The material of interest, LiAgF<sub>6</sub>O<sub>6</sub>Si<sub>4</sub> [P2<sub>1</sub>/c, #14], has an ML-estimated volume per atom of 14.43 Å³/atom.
The material of interest, MgZrS<sub>3</sub> [Pnma, #62], has an ML-estimated volume per atom of 22.0 Å³/atom.